Neural-network predictions (not calculations):

* Rb10TiGa2Te3Se [P1]: ML-r2SCAN shifted to the HSE06 gap + spin-orbit coupling theoretical maximum power conversion efficiency of a 0.5 μm thick solar cell from direct absorption 22.9 %
* InAgSi2As4 [#82]: ML-r2SCAN shifted to the HSE06 gap theoretical maximum power conversion efficiency of a 0.5 μm thick solar cell from direct absorption 27.4 %